Estimated by a model fitted to DFT

surrogate HSE06 predicts that the Au_Si-Cu_i pair in diamond cubic Si in Fd-3m has a stabilization energy of the pair in Au_Si(-1) + Cu_i(0) → Au_Si–Cu_i(-1) of 1.16 eV.